Surrogate-model predictions

Task: estimate the estimated r2SCAN+rVV10 result for a cubic PaIr3(111)/cubic SrTl(111) junction.
Answer: work of separation 2.98 J/m²

Q: What does estimated r2SCAN+rVV10 give for a cubic Bi2Ru2O7(100)/tetragonal MoO2(001) junction?
A: The work of separation is 2.55 J/m².

Task: estimate the estimated r2SCAN+rVV10 result for Ce(001) on MoO2(010) (tugarinovite structure) (remark: this method has passed no lab check, and failed one on pairs that react).
Answer: work of separation 3.23 J/m²

Q: What does estimated r2SCAN+rVV10 give for a hexagonal Nb4AlC3(0001)/rhombohedral KLaTe2(0001) junction (remark: this method failed a lab check: work of separation)?
A: The work of separation is 0.26 J/m².

Task: estimate the estimated r2SCAN+rVV10 result for the Ti-terminated PbTiO3(100)–CuPd(110) interface (remark: this method failed a lab check: a work of adhesion's change between two substrates).
Answer: work of separation 1.35 J/m²

Q: What does estimated r2SCAN+rVV10 give for an orthorhombic Mo2C(010)/trigonal MgCl2(0001) junction (remark: this method failed a lab check: work of separation)?
A: The work of separation is 0.45 J/m².

Q: What does estimated r2SCAN+rVV10 give for a cubic Nb3Al2C(100)/tetragonal ZrH2(112) junction?
A: The work of separation is 3 J/m².

Task: estimate the estimated r2SCAN+rVV10 result for a cubic KF(100)/cubic Rb2TeCl6(111) junction.
Answer: work of separation 0.24 J/m²

Q: What does estimated r2SCAN+rVV10 give for C2/m CoGe(001) on P4/mbm Mo3B2(100)?
A: The work of separation is 4.71 J/m².

Task: estimate the estimated r2SCAN+rVV10 result for the Mo2N(100)–Cu3Au(111) interface (remark: this method has passed no lab check, and failed one on pairs that react).
Answer: work of separation 2.94 J/m²

Task: estimate the estimated r2SCAN+rVV10 result for a tetragonal NbPd3(112)/orthorhombic Si2N2O(100) junction (remark: this method failed a lab check: work of separation).
Answer: work of separation 3.23 J/m²

Task: estimate the estimated r2SCAN+rVV10 result for Pa-3 PdAs2(100) on P63cm YInO3(10-10) (remark: this method failed a lab check: work of separation).
Answer: work of separation 0.96 J/m²

Task: estimate the estimated r2SCAN+rVV10 result for a cubic GaSb(110)/rhombohedral Ba2BiSbO6(10-14) junction.
Answer: work of separation 0.9 J/m²

Task: estimate the estimated r2SCAN+rVV10 result for a trigonal BaMg2Sb2(10-11)/cubic NaH(100) junction.
Answer: work of separation 0.39 J/m²

Q: What does estimated r2SCAN+rVV10 give for the LaAlO3(10−14)–Tl(0001) interface (remark: this method failed a lab check: a work of adhesion's change between two substrates)?
A: The work of separation is 0.53 J/m².

Q: What does estimated r2SCAN+rVV10 give for a cubic FeNi3(111)/cubic LuPd(100) junction?
A: The work of separation is 3.92 J/m².